Learned estimates of DFT results for materials that may not exist (not first-principles results):

| Compound | Space group | Method | Absorption cross section per particle volume (C_abs/V) for a small sphere immersed in water, 700 to 1350 nm [μm²/μm³] |
|---|---|---|---|
| MgZr6Zn | Pm-3 | ML-DFT-r2SCAN | 3.5 |
| Ni8Pd2In | C2/m | ML-DFT-r2SCAN | 3.6 |
| Sr₁₁Ga₄Sn₃ | Fm3̄m, #225 | ML-DFT-r2SCAN | 5.1 |
| Sc₂Mn₃Ru | P6₃/mmc, #194 | ML-DFT-r2SCAN | 4.2 |
| InNi₁₂Au₂ | Immm, #71 | ML-DFT-r2SCAN | 3.8 |
| Mn₂Ag₃Zn₃ | Pmmm, #47 | ML-DFT-r2SCAN | 4.0 |
| CuBe₄Al | F4̄3m, #216 | ML-DFT-r2SCAN | 4.8 |
| Mg2ScRh | I4/mmm | ML-DFT-r2SCAN | 5.5 |
| Pd₃Ir₃Zn₂ | Pmmm, #47 | ML-DFT-r2SCAN | 2.7 |
| Hf₃Zr₂Ge₃ | Cmcm, #63 | ML-DFT-r2SCAN | 5.7 |
| La₂CoGa | P4/mmm, #123 | ML-DFT-r2SCAN | 4.7 |
| V₁₂Pt₃Si | Pmmm, #47 | ML-DFT-r2SCAN | 2.7 |
| Na₂Ca₂Al₁₀InSn | I4/mmm, #139 | ML-DFT-r2SCAN | 3.5 |
| Mn6CuRh | P4/mmm | ML-DFT-r2SCAN | 4.2 |
| TaNbAs₄ | Im3̄m, #229 | ML-DFT-r2SCAN | 4.3 |
| Y₂Mg₂Fe₂PPd | P2/m, #10 | ML-DFT-r2SCAN | 6.0 |